Approximate values from a learned model for known or invented materials (not first-principles results)

When Ga2CoP2O9 [Pm, No. 6] is calculated with ML-r2SCANh, the electronic contribution to the dielectric constant is 2.84. We ran ML-r2SCAN and r2SCAN+rVV10 on Tl2Cd4Te5 [P6422] and found that its electronic contribution to the dielectric constant is 10.2. We ran ML-HSE06 on La2O3 (lanthanum oxide) [R-3c, No. 167] and found that its electronic contribution to the dielectric constant is 3.90. When Co(CH3)2Cl2 [C2/m] is calculated with ML-HSE06, the electronic contribution to the dielectric constant is 2.77.